Estimated by a model fitted to DFT

{"compound": "tetragonal TaMoN (001)/orthorhombic Na2PtO2 (001) interface", "method": "surrogate r2SCAN+rVV10", "remark": "this method failed a lab check: work of separation", "work per unit area to separate the interface into two free surfaces [J m-2]": 1.11}
{"compound": "hexagonal PtSn (10-11)/fcc Al (110) interface", "method": "surrogate r2SCAN+rVV10", "work per unit area to separate the interface into two free surfaces [J m-2]": 3.11}
{"compound": "bcc Mo (100)/cubic Bi4Si3O12 (100) interface", "method": "surrogate r2SCAN+rVV10", "remark": "this method failed a lab check: work of separation", "work per unit area to separate the interface into two free surfaces [J m-2]": 2.33}
{"compound": "I-4 Cu2ZnGeTe4(001) on Pnnm OsP2(101)", "method": "surrogate r2SCAN+rVV10", "work per unit area to separate the interface into two free surfaces [J m-2]": 1.52}
{"compound": "β′-TaRu (110)/tetragonal PrOI (001) interface", "method": "surrogate r2SCAN+rVV10", "remark": "this method failed a lab check: work of separation", "work per unit area to separate the interface into two free surfaces [J m-2]": 0.44}
{"compound": "rhombohedral AlF3 (01-12)/cubic CsPbF3 (110) interface", "method": "surrogate r2SCAN+rVV10", "work per unit area to separate the interface into two free surfaces [J m-2]": 1.06}
{"compound": "Ni (111)/graphite-structured C (0001)", "method": "surrogate r2SCAN+rVV10", "remark": "this method failed its lab check", "reversible work per unit area to separate the interface into two free surfaces [J m-2]": 0.42}
{"compound": "hexagonal NbN (10-10)/fcc Al (110) interface", "method": "surrogate r2SCAN+rVV10", "work per unit area to separate the interface into two free surfaces [J m-2]": 2.37}
{"compound": "orthorhombic TiSi (210)/cubic ErSb (100) interface", "method": "surrogate r2SCAN+rVV10", "work per unit area to separate the interface into two free surfaces [J m-2]": 1.39}
{"compound": "hexagonal VB2 (10-12)/tetragonal Ba2ZnN2 (001) interface", "method": "surrogate r2SCAN+rVV10", "remark": "this method failed a lab check: work of separation", "work per unit area to separate the interface into two free surfaces [J m-2]": 1.78}
{"compound": "tetragonal PdHg (111)/hexagonal Co (0001) interface", "method": "surrogate r2SCAN+rVV10", "work per unit area to separate the interface into two free surfaces [J m-2]": 2.82}
{"compound": "Ru(0001) on Y-ended YB2(11−21) (aluminium diboride structure)", "method": "surrogate r2SCAN+rVV10", "remark": "this method has passed no lab check, and failed one on pairs that react", "reversible work per unit area to separate the interface into two free surfaces [J m-2]": 3.06}